Surrogate-model predictions

Task: estimate the surrogate r²SCAN+rVV10 result for hexagonal La10Si8O3(10-10)/cubic ScPt3(111).
Answer: work of separation per unit area 3.07 J/m^2

Q: What does surrogate r²SCAN+rVV10 give for cubic NiAl(110)/rhombohedral BaTiO3(11-20) (remark: this method failed a lab check: work of separation)?
A: The work of separation per unit area is 1.29 J/m^2.

Q: What does surrogate r²SCAN+rVV10 give for tetragonal BaSrTi2O6(110) [perovskite (100)]/orthorhombic SrZrO3(010)?
A: The work of separation per unit area is 3.07 J/m^2.

Task: estimate the surrogate r²SCAN+rVV10 result for Cmcm NiB(111) on P-43m Cu3TaSe4(110) (remark: this method failed a lab check: work of separation).
Answer: work of separation per unit area 0.8 J/m^2

Task: estimate the surrogate r²SCAN+rVV10 result for cubic YPd3(100)/hexagonal WC(10-10).
Answer: work of separation per unit area 4 J/m^2

Q: What does surrogate r²SCAN+rVV10 give for cubic Fe4N(111)/fcc Rh(111)?
A: The work of separation per unit area is 5.77 J/m^2.

Q: What does surrogate r²SCAN+rVV10 give for P21/m ZrTe3(001) on Pm-3m ScAl3(111)?
A: The work of separation per unit area is 0.9 J/m^2.

Q: What does surrogate r²SCAN+rVV10 give for I4/mcm Mo2B(211) on I4/mmm In(001)?
A: The work of separation per unit area is 2.48 J/m^2.

Q: What does surrogate r²SCAN+rVV10 give for hexagonal Ru(0001)/tetragonal Pt3Ge(112)?
A: The work of separation per unit area is 3.91 J/m^2.

Q: What does surrogate r²SCAN+rVV10 give for I-42m Cu2CdGeTe4(001) on F-43m LuNiSb(100)?
A: The work of separation per unit area is 1.62 J/m^2.

Q: What does surrogate r²SCAN+rVV10 give for tetragonal NbP(001)/cubic YbHg(100)?
A: The work of separation per unit area is 2.9 J/m^2.

Task: estimate the surrogate r²SCAN+rVV10 result for hexagonal GaN(0001)A/rhombohedral LiRhO2(0001).
Answer: work of separation per unit area 2.38 J/m^2

Q: What does surrogate r²SCAN+rVV10 give for cubic La2Hf2O7(110)/tetragonal Cu2ZnGeS4(110)?
A: The work of separation per unit area is 0.55 J/m^2.

Task: estimate the surrogate r²SCAN+rVV10 result for R-3c GaF3(10-14) on I-42d CuInTe2(110).
Answer: work of separation per unit area 0.6 J/m^2

Task: estimate the surrogate r²SCAN+rVV10 result for tetragonal FePt(001)/orthorhombic CoGe2(110).
Answer: work of separation per unit area 4.12 J/m^2

Task: estimate the surrogate r²SCAN+rVV10 result for MoSi2-type TaNi2(110)/tetragonal WO3(001) (remark: this method failed a lab check: work of separation).
Answer: work of separation per unit area 1.44 J/m^2

Q: What does surrogate r²SCAN+rVV10 give for cubic PtAl(100)/trigonal HfTe2(0001)?
A: The work of separation per unit area is 0.79 J/m^2.

Task: estimate the surrogate r²SCAN+rVV10 result for I4/mmm Pt2Si(100) on P6/mmm TiB2(10-12).
Answer: work of separation per unit area 3.76 J/m^2

Q: What does surrogate r²SCAN+rVV10 give for P-31c Ti6O(10-10) on Fm-3m Yb(100)?
A: The work of separation per unit area is 2.07 J/m^2.

Q: What does surrogate r²SCAN+rVV10 give for I4/mmm ZrH2(101) on Cmcm BaZnOS(110) (remark: this method failed a lab check: work of separation)?
A: The work of separation per unit area is 1.79 J/m^2.

Task: estimate the surrogate r²SCAN+rVV10 result for P63/mmc NiAs(10-10) on Pbcn V2C(010).
Answer: work of separation per unit area 2.88 J/m^2

Q: What does surrogate r²SCAN+rVV10 give for trigonal CaMg2N2(10-11)/monoclinic InTaO4(010)?
A: The work of separation per unit area is 1.46 J/m^2.

Task: estimate the surrogate r²SCAN+rVV10 result for hexagonal WC(11-20)/orthorhombic ZnSb(010) (remark: this method failed a lab check: work of separation).
Answer: work of separation per unit area 2.05 J/m^2

Q: What does surrogate r²SCAN+rVV10 give for cubic TaC(100)/tetragonal NaMgAs(001) (remark: this method failed a lab check: work of separation)?
A: The work of separation per unit area is 0.56 J/m^2.

Task: estimate the surrogate r²SCAN+rVV10 result for tetragonal Sn(101)/cubic DyH2(111).
Answer: work of separation per unit area 1.37 J/m^2

Task: estimate the surrogate r²SCAN+rVV10 result for a Cu(001)/cubic perovskite-type KTaO3(110) stack (remark: this method failed a lab check: a work of adhesion's change between two substrates).
Answer: interface separation energy 0.93 J/m^2

Q: What does surrogate r²SCAN+rVV10 give for In(101) on Pt-ended PtCoO2(0001) (delafossite structure) (remark: this method has passed no lab check, and failed one on pairs that react)?
A: The interface separation energy is 4.08 J/m^2.

Q: What does surrogate r²SCAN+rVV10 give for Fd-3m ScNi2(110) on Fm-3m Rb2S(111) (remark: this method failed a lab check: work of separation)?
A: The work of separation per unit area is 0.82 J/m^2.

Task: estimate the surrogate r²SCAN+rVV10 result for orthorhombic AgCuS(110)/cubic GaAs(110).
Answer: work of separation per unit area 0.61 J/m^2

Q: What does surrogate r²SCAN+rVV10 give for P21/m HfSe3(101) on Cmc21 Rb2Se3(010)?
A: The work of separation per unit area is 0.33 J/m^2.

Q: What does surrogate r²SCAN+rVV10 give for orthorhombic ZrSi(010)/L12 NbIr3(110)?
A: The work of separation per unit area is 4.79 J/m^2.

Q: What does surrogate r²SCAN+rVV10 give for Fm-3m NaBr(110) on P4/nmm LaOF(001)?
A: The work of separation per unit area is 0.79 J/m^2.